compound  space group  functional  minimum plasma frequency [eV]
ScTiAu4Ga2  #44  ML-r2SCAN  2.96
MnIr2Zn2  C2/m  ML-r2SCAN  3.00
PtRu4Hf5  #123  ML-r2SCAN  3.10
Sc3BiPdRu5  C2221  ML-r2SCAN  2.27
La3Rh8In  #160  ML-r2SCAN  2.86
Ba2Sr  #69  ML-r2SCAN  1.59
Zr2Ta3Mn3VNi4Pt2  #194  ML-r2SCAN  1.51
CoIrTe6  #148  ML-r2SCAN  2.82
Mg2Co5Au  #139  ML-r2SCAN  4.87
Ag3Tc  #187  ML-r2SCAN  4.97
Zr6SeN  #164  ML-r2SCAN  2.22
PtCu5  #8  ML-r2SCAN  5.86